Machine-learning estimates, not calculations

Crystal	Method	Remark	Work of separation [J/m^2]
Ga₃PO₇ (11-20) [R3m]/BaO₂ (110) [I4/mmm] junction	estimated r2SCAN+rVV10	-	1.37
Fm-3m Ni(110) on P4/mmm SrNb4O6(001)	estimated r2SCAN+rVV10	-	1.77
Lu (0001) [P6₃/mmc]/Nb₂Se (001) [C2/m] junction	estimated r2SCAN+rVV10	-	2.31
Ir₃Si₄ (100) [Pnma]/Ag (100) [Fm-3m] junction	estimated r2SCAN+rVV10	-	2.28
ErSb (100) [Fm-3m]/Co (10-11) [P6₃/mmc] junction	estimated r2SCAN+rVV10	-	2.38
AlN (11-20) [P6₃mc]/Nb₂O₅ (001) [C2/c] junction	estimated r2SCAN+rVV10	-	1.28
TaGe₂ (0001) [P6₂22]/WSe₂ (0001) [P6₃/mmc] junction	estimated r2SCAN+rVV10	this method failed a lab check: work of separation	0.6
SrBi₂O₄ (100) [C2/m]/Th₃P₄ (110) [I-43d] junction	estimated r2SCAN+rVV10	-	0.76
CaMg₂As₂ (0001) [P-3m1]/CdCN₂ (01-12) [R-3m] junction	estimated r2SCAN+rVV10	-	0.74
Fm-3m Th(100) on P63mc CdS(10-10)	estimated r2SCAN+rVV10	this method failed a lab check: work of separation	1.58
Ti₂GaN (0001) [P6₃/mmc]/ZrTe₃ (001) [P2₁/m] junction	estimated r2SCAN+rVV10	-	2.36
HgPo (100) [Fm-3m]/ZrN (100) [Fm-3m] junction	estimated r2SCAN+rVV10	-	1.81
AuSn (0001) [P6₃/mmc]/TmMg (110) [Pm-3m] junction	estimated r2SCAN+rVV10	-	2.97
Y₂C (0001) [R-3m]/Hf₂S (0001) [P6₃/mmc] junction	estimated r2SCAN+rVV10	-	3.21
Si-ended caesium chloride-structured RuSi (111)/TiN (001) interface	estimated r2SCAN+rVV10	this method has passed no lab check, and failed one on pairs that react	1.79
Co (10-11) [P6₃/mmc]/RuTe₂ (100) [Pa-3] junction	estimated r2SCAN+rVV10	this method failed a lab check: work of separation	1.92